Machine-learning estimates, not calculations

According to ML-estimated HSE06, an interstitial H atom adjacent to one Sn atom in place of a host Al atom in θ-Al2O3 (remark: shallow levels aren't counted) has an energy of the 0/-2 transition above the valence band top of 5.95 eV.

At the ML-estimated HSE06 level, substitutional Bi on the C sublattice next to Zn on the Si site in 4H-SiC (remark: shallow levels aren't counted) shows a transition level above valence band (+1/0) of 0.56 eV.